Estimates for ideal, clean interfaces

Q: What does estimated r²SCAN+rVV10 give for cubic vanadium dihydride (110)/hexagonal zirconium diboride (101̄1)?
A: The interface separation energy is 3.26 J m⁻².

Task: estimate the estimated r²SCAN+rVV10 result for tantalum nitride (101̄0) (P6̄2m)/titanium dioxide (101) (I4₁/amd) (remark: this method failed a lab check: work of separation).
Answer: interface separation energy 2.78 J m⁻²

Q: What does estimated r²SCAN+rVV10 give for tin(100) on top of magnesium diboride (101̄1) (aluminium diboride structure) (remark: this method has passed no lab check, and failed one on pairs that react)?
A: The work of interfacial separation per unit area is 1.59 J m⁻².

Task: estimate the estimated r²SCAN+rVV10 result for Pm-3m LaCd(100) on Fm-3m BaTe(100) (remark: this method failed a lab check: work of separation).
Answer: interface separation energy 0.77 J m⁻²

Q: What does estimated r²SCAN+rVV10 give for tetragonal TiAlN₂(001) [rock salt (100)]/orthorhombic copper germanium telluride (010)?
A: The interface separation energy is 1.11 J m⁻².

Task: estimate the estimated r²SCAN+rVV10 result for P42/n Zr3Si(100) on F-43m GaAs(100) (remark: this method failed a lab check: work of separation).
Answer: interface separation energy 3.21 J m⁻²

Q: What does estimated r²SCAN+rVV10 give for scandium(0001) on top of N-ended ditantalum nitride (0001) (ε-Fe2N structure) (remark: this method has passed no lab check, and failed one on pairs that react)?
A: The work of interfacial separation per unit area is 4.46 J m⁻².

Q: What does estimated r²SCAN+rVV10 give for hexagonal titanium(101̄0)/orthorhombic chrome carbide (001)?
A: The interface separation energy is 4.9 J m⁻².

Q: What does estimated r²SCAN+rVV10 give for Pm-3m LuMg(111) on P-3m1 TiTe2(0001)?
A: The interface separation energy is 1.75 J m⁻².

Q: What does estimated r²SCAN+rVV10 give for tetragonal diplatinum silicide (101)/cubic lanthanum(100)?
A: The interface separation energy is 3.63 J m⁻².

Task: estimate the estimated r²SCAN+rVV10 result for tetragonal Ba₂Nb₅O₉(001)/half-Heusler yttrium platinum antimonide (100) (remark: this method failed a lab check: work of separation).
Answer: interface separation energy 1.01 J m⁻²

Task: estimate the estimated r²SCAN+rVV10 result for Cmcm YGe(111) on Im-3m Fe(111).
Answer: interface separation energy 2.92 J m⁻²

Task: estimate the estimated r²SCAN+rVV10 result for Cmcm CaPtO3(011) on P213 FeSi(100).
Answer: interface separation energy 3.03 J m⁻²

Task: estimate the estimated r²SCAN+rVV10 result for monoclinic Ni₃Sn₄(100)/hexagonal molybdenum phosphide (101̄0).
Answer: interface separation energy 2.59 J m⁻²

Q: What does estimated r²SCAN+rVV10 give for platinum(001) on top of ditantalum boride (101) (CuAl2 structure) (remark: this method has passed no lab check, and failed one on pairs that react)?
A: The work of interfacial separation per unit area is 5.97 J m⁻².

Q: What does estimated r²SCAN+rVV10 give for hafnium(0001) on top of tantalum monoboride (101) (CrB structure) (remark: this method has passed no lab check, and failed one on pairs that react)?
A: The work of interfacial separation per unit area is 4.3 J m⁻².

Task: estimate the estimated r²SCAN+rVV10 result for rhombohedral RbHoS₂(0001)/cubic zinc selenide (111)A.
Answer: interface separation energy 0.28 J m⁻²

Task: estimate the estimated r²SCAN+rVV10 result for zirconium(0001) on top of ZrO2-ended barium zirconate (001) (cubic perovskite structure) (remark: this method failed a lab check: a work of adhesion's change between two substrates).
Answer: work of interfacial separation per unit area 1.9 J m⁻²

Q: What does estimated r²SCAN+rVV10 give for hexagonal niobium diselenide (0001)/trigonal Co₂AlSi₂(0001)?
A: The interface separation energy is 0.85 J m⁻².

Task: estimate the estimated r²SCAN+rVV10 result for P6322 Ni3N(10-11) on Pnma NiSi(001).
Answer: interface separation energy 4.34 J m⁻²

Task: estimate the estimated r²SCAN+rVV10 result for tetragonal tin(110)/NaCl-type lithium iodide (111) (remark: this method failed a lab check: work of separation).
Answer: interface separation energy 0.3 J m⁻²

Q: What does estimated r²SCAN+rVV10 give for magnesium(0001) on top of BaO-ended barium stannate (001) (cubic perovskite structure) (remark: this method failed a lab check: a work of adhesion's change between two substrates)?
A: The work of interfacial separation per unit area is 0.69 J m⁻².

Task: estimate the estimated r²SCAN+rVV10 result for face-centered cubic gold(110)/cubic vanadium nitride (100).
Answer: interface separation energy 1.46 J m⁻²

Task: estimate the estimated r²SCAN+rVV10 result for Rh(111) on Ta-ended Ta2B(001) (CuAl2 structure) (remark: this method has passed no lab check, and failed one on pairs that react).
Answer: work of interfacial separation per unit area 6.09 J m⁻²

Q: What does estimated r²SCAN+rVV10 give for orthorhombic CaAg(111)/rhombohedral magnesium cyanamide (011̄2) (remark: this method failed a lab check: work of separation)?
A: The interface separation energy is 0.62 J m⁻².

Task: estimate the estimated r²SCAN+rVV10 result for orthorhombic Pt₃Ge₂(001)/TiAl3-type NbGa₃(101).
Answer: interface separation energy 2.45 J m⁻²

Q: What does estimated r²SCAN+rVV10 give for hexagonal niobium nitride (101̄0)/cubic Co₂MnSi(111)?
A: The interface separation energy is 3.04 J m⁻².

Q: What does estimated r²SCAN+rVV10 give for cubic yttrium dihydride (111)/A15 Nb₃Te(111)?
A: The interface separation energy is 2.1 J m⁻².

Q: What does estimated r²SCAN+rVV10 give for tetragonal titanium aluminide (101)/1T-PtTe₂(0001)?
A: The interface separation energy is 1.41 J m⁻².

Q: What does estimated r²SCAN+rVV10 give for rhombohedral nickel(II) sulfide (101̄1)/face-centered cubic aluminum(111)?
A: The interface separation energy is 1.95 J m⁻².

Q: What does estimated r²SCAN+rVV10 give for tetragonal potassium tetrachloropalladate(II) (001)/cubic lithium chloride (100)?
A: The interface separation energy is 0.19 J m⁻².

Q: What does estimated r²SCAN+rVV10 give for P63/mcm Zr5Si3(10-10) on Fm-3m BaO(100) (remark: this method failed a lab check: work of separation)?
A: The interface separation energy is 1.69 J m⁻².